Ta3Nb4Fe2Si6 in P4/mbm / ML-DFT (r2SCAN) / hydrostatic bulk modulus 205 GPa
ordered ZnTe0.5Se0.5 in Cm / ML-DFT (r2SCAN) / hydrostatic bulk modulus 57 GPa
BaSrAg2In2 intermetallic in P-3m1 / ML-DFT (r2SCAN) / hydrostatic bulk modulus 34 GPa
strontium calcium gallium arsenide Sr3Ca3Ga2As6 in Pnma / ML-r2SCAN+rVV10 / hydrostatic bulk modulus 49 GPa
NiSb12Ir2W10 in Pmm2 / ML-DFT (r2SCAN) / hydrostatic bulk modulus 139 GPa
Ag4SnAl7 in C2/c / ML-DFT (r2SCAN) / hydrostatic bulk modulus 87 GPa
GdNi2 in Fm-3m / ML-DFT (r2SCAN) / hydrostatic bulk modulus 119 GPa
La4 N2 O1 in R-3m / ML-r2SCAN+rVV10 / hydrostatic bulk modulus 69 GPa